Surrogate-model predictions

1. monoclinic HfO2 in P21/c, Mo on Hf's site next to interstitial Cr: ML-estimated DFT-HSE06 binding energy (positive means attraction) for EF = Ev + Eg/2 0.27 eV